Machine-learning estimates, not calculations

ML-predicted DFT-HSE06 predicts that Y diffusing interstitially in rutile SnO₂ (q = +3) has a migration barrier of 0.95 eV. ML-estimated DFT-HSE06 gives diffusion of C-site N via C vacancies in 4H-SiC (q = +3) a migration barrier of 4.56 eV.